Estimates for ideal, clean interfaces

At the estimated r2SCAN+rVV10 level, Ni2Si(001) [Pnma] with a ZrSiSe(001) [P4/nmm] overlayer shows a work of separation of 1.2 J/m².
According to estimated r2SCAN+rVV10, Nb5Si3(110) [I4/mcm] with a PdTe2(0001) [P-3m1] overlayer has a work of separation of 2.7 J/m².
At the estimated r2SCAN+rVV10 level, TiSe2(0001) [P-3m1] with a LaPt2(111) [Fd-3m] overlayer shows a work of separation of 1.7 J/m².
According to estimated r2SCAN+rVV10, Ir(111)/MnP-type NiGe(210) (remark: this method has passed no lab check, and failed one on pairs that react) has a work of separation of 3.4 J/m².
According to estimated r2SCAN+rVV10, LuN(100) [Fm-3m] with a Si(111) [Fd-3m] overlayer has a work of separation of 1.8 J/m².
According to estimated r2SCAN+rVV10, R-3m LiPb(01-12) on Pa-3 PdAs2(110) has a work of separation of 1.2 J/m².
At the estimated r2SCAN+rVV10 level, KLaO2(0001) [R-3m] with a PbTiO3(100) [P4mm] overlayer shows a work of separation of 0.5 J/m².
At the estimated r2SCAN+rVV10 level, Ag2BaSnSe4(001) [I222] with a ZrMo2(110) [Fd-3m] overlayer (remark: this method failed a lab check: work of separation) shows a work of separation of 2.6 J/m².
According to estimated r2SCAN+rVV10, Na2Se(111) [Fm-3m] with a KO(111) [Cmce] overlayer has a work of separation of 0.7 J/m².
According to estimated r2SCAN+rVV10, Pnna GeAsSe(001) on Pm-3m LaAlO3(110) has a work of separation of 0.3 J/m².
At the estimated r2SCAN+rVV10 level, LiOH(001) [P4/nmm] with a BaMoO4(001) [I41/a] overlayer shows a work of separation of 0.4 J/m².
At the estimated r2SCAN+rVV10 level, LuPd(110) [Pm-3m] with a Mo2C(010) [Pbcn] overlayer shows a work of separation of 3.4 J/m².
According to estimated r2SCAN+rVV10, MnO(100) [Fm-3m] with a LaMg(100) [Pm-3m] overlayer (remark: this method failed a lab check: work of separation) has a work of separation of 1.4 J/m².
At the estimated r2SCAN+rVV10 level, TiGa3(101) [I4/mmm] with a Mo5Si3(100) [I4/mcm] overlayer shows a work of separation of 3.7 J/m².
According to estimated r2SCAN+rVV10, Na(110)/shcherbinaite-type V2O5(001) (remark: this method failed a lab check: a work of adhesion's change between two substrates) has a work of separation of 2.1 J/m².
At the estimated r2SCAN+rVV10 level, RbDyS2(10-11) [R-3m] with a CoSn2(101) [I4/mcm] overlayer (remark: this method failed a lab check: work of separation) shows a work of separation of 0.5 J/m².
According to estimated r2SCAN+rVV10, Im-3m Li(110) on Pm-3m ScRh3(100) has a work of separation of 3.2 J/m².
According to estimated r2SCAN+rVV10, SrGa4O7(100) [C2/c] with an Os(10-11) [P63/mmc] overlayer (remark: this method failed a lab check: work of separation) has a work of separation of 2.7 J/m².
According to estimated r2SCAN+rVV10, Fm-3m Tl2PtCl6(111) on P63/mmc K3Sb(10-10) has a work of separation of 0.6 J/m².
At the estimated r2SCAN+rVV10 level, Mg(0001)/wurtzite-type AlN(11−20) (remark: this method failed its lab check) shows a work of separation of 1.6 J/m².
According to estimated r2SCAN+rVV10, NiCl2(0001) [R-3m] with a SiC(110) [F-43m] overlayer has a work of separation of 0.4 J/m².
According to estimated r2SCAN+rVV10, Nb5Te4(110) [I4/m] with an YSi2(001) [I41/amd] overlayer has a work of separation of 1 J/m².
At the estimated r2SCAN+rVV10 level, PtIn2(110) [Fm-3m] with a Cd(0001) [P63/mmc] overlayer shows a work of separation of 1.3 J/m².
At the estimated r2SCAN+rVV10 level, SrCl2(111) [Fm-3m] with a SrCuAs(11-20) [P63/mmc] overlayer shows a work of separation of 0.4 J/m².